Estimates, from a fitted model

Columns: ML-estimated fundamental band gap [eV]; ML-estimated formation enthalpy [eV per atom]; ML-estimated atomic volume [Å³]; ML-estimated low-frequency dielectric constant; ML-estimated bulk modulus [GPa]
Tl2Ba3Se4: 2.2, -1.6, 34, 16.9, 31
Y3Lu2CdAg3S10: 2.3, -1.7, 22, 13.8, 67
Sr2CsNb2.95P0.05O10: 3.4, -3.0, 14.7, 57, 90
PdSb2S3.96Se0.04: 1.1, -0.34, 23, 36.7, 27
Mg0.75Ni0.25S: 1.8, -1.4, 17.1, 13.7, 72
ordered GeTe0.5S0.5: 0.9, -0.24, 24, 22.5, 39
Li2Ba3(SO3)4: 5.6, -2.3, 15.5, 7.9, 41
Na0.94Ag0.06YbO2: 4.2, -3.0, 13.1, 14.3, 100
AsO2Cl: 4.2, -1.1, 18.4, 6.0, 17
Ba2NiO2Br2: 2.7, -2.3, 22, 10.8, 44
LiGa(ZrN4)2: 2.7, -0.68, 10.8, 18.3, 140
Rb3AgAs4Se8: 1.7, -0.56, 30, 13.9, 18
La0.4Y0.6Dy3S6: 2.3, -2.4, 23, 18.3, 80
Rb2Sn2OsBr6I4: 1.7, -0.9, 37, 7.6, 11
SrTe5Bi2O14: 3.3, -1.4, 16.0, 21.6, 41
Tl0.6Ag0.4Al5Se8: 2.6, -1.0, 26, 10.6, 33
FeMo3Se4: 0.61, -0.51, 19.7, 19.0, 59
Rb5CaSn2Br11: 3.1, -1.6, 37, 11.4, 13
Al2SnSe: 1.5, -0.36, 26, 13.9, 56
Pb0.96Tm0.04Se: 0.29, -0.55, 29, 253, 52
K2Hg3Sm0.2Sn1.8S8: 2.4, -0.70, 27, 13.7, 24
Hg6O15OsPbS3: 2.8, -1.1, 16.5, 13.9, 41
Al2GaS3: 2.9, -1.2, 21, 8.7, 30
Sr2Cu2ZrS5: 1.5, -1.6, 21, 21.6, 61